Pb3Ti5O(10-10) slab (P6_3/mcm, hexagonal) / ML-r²SCAN / work function 4.3 eV
Sn2Ge(1 0 -1) slab (C2/m, monoclinic) / ML-r²SCAN / work function 4.5 eV
Al3Hf(1 1 3) slab (Pmmn, orthorhombic) / ML-r²SCAN / work function 4.2 eV
Fe8Co3Rh (P-3m1), (02-21) surface / ML-r²SCAN / work function 4.3 eV